Please note that all values here are machine-learned estimates of the indicated method's results, not actual calculations or measurements. Some random noise has been added.

The ML-estimated DFT-r2SCAN value of the interface segregation energy (lowest-energy interface site minus semiconductor bulk site) for Sb occupying one Si site at the boundary between Si(110) and a film of ScAg (remark: an idealized interface) is -1.4 eV.
The short answer is that the ML-estimated DFT-r2SCAN segregation energy (minimum dopant energy over interface sites minus its energy within the semiconductor) for a single Cr interstitial at the interface of TiSi on Ge(111) (remark: an idealized interface) is about -2.50 eV.
Estimated segregation energy per atom (most stable interface position minus a position inside the semiconductor) for an interface between Pb (fcc) and Si(111) containing the Bi-on-Si substitution (remark: an idealized interface) (ML-estimated DFT-r2SCAN): -1.8 eV.
Modelling Be on a host lattice site sitting between the Sn (white tin) film and the Si(110) surface (remark: an idealized interface) with ML-estimated DFT-r2SCAN, one finds that the segregation energy (dopant energy at the best interface site minus that inside the semiconductor) is -1.36 eV.
If you need the segregation energy (final minus initial energy as the dopant leaves the semiconductor interior for the best interface site) for an interface between AuAl2 and SiGe(001) containing an interstitial Fe atom (remark: an idealized interface), ML-estimated DFT-r2SCAN gives about -2.37 eV.
The ML-estimated DFT-r2SCAN data give the best-site segregation energy (interface minus semiconductor interior) for substitutional Sb at the boundary between Si(001) and a film of Lu5Si3 (remark: an idealized interface) as about -0.6 eV.
With the ML-estimated DFT-r2SCAN functional, the interfacial segregation energy for a substitutional Mg atom at the plane of contact between Si0.6Ca0.4O1.16N0.29 and SiGe(001) (remark: an idealized interface; a learned potential made the glass) works out to -1.45 eV.
The best-site segregation energy (interface minus semiconductor interior) for the Na interstitial at the buried interface of Mo3Si-covered Si(110) (remark: an idealized interface), according to ML-estimated DFT-r2SCAN, is -1.2 eV.
The ML-estimated DFT-r2SCAN prediction for the segregation energy (best interface site versus semiconductor bulk, negative values favour pile-up) of the Ir2Si/Si(111) interface with a single Mn interstitial (remark: an idealized interface) is about -1.71 eV.
What does ML-estimated DFT-r2SCAN give for the dopant segregation energy (positive if the dopant prefers the semiconductor interior to every interface site) of an extra Mn atom between lattice sites at the interface of Si(001) with an overlayer of NbNi3 (relaxed from COD 1522733) (remark: an idealized interface)? -1.76 eV.
